Estimates for ideal, clean interfaces

Q: What does ML-estimated r²SCAN+rVV10 give for Mo(110) on TaN-ended TaN(0001) (ε-TaN structure) (remark: this method has passed no lab check, and failed one on pairs that react)?
A: The interface separation energy is 3.81 J m⁻².

Q: What does ML-estimated r²SCAN+rVV10 give for KCl (110) (Fm-3m) with a Ti2GaC (10-10) (P6_3/mmc) overlayer (remark: this method failed a lab check: work of separation)?
A: The work of separation per unit area is 0.45 J m⁻².